{"compound": "SrBeSn2N4", "space_group": "P4mm", "method": "ML-r²SCAN", "Fröhlich electron-phonon coupling parameter for holes": 1.9}
{"compound": "NaGaSi2O6", "space_group": "C2/c", "method": "ML-r²SCAN", "Fröhlich electron-phonon coupling parameter for holes": 6}
{"compound": "BeCd2S3", "space_group": "Cc", "method": "ML-r²SCAN", "Fröhlich electron-phonon coupling parameter for holes": 1.3}
{"compound": "Ba2CrSbO6", "space_group": "Fm-3m", "method": "ML-r²SCAN", "Fröhlich electron-phonon coupling parameter for holes": 3.2}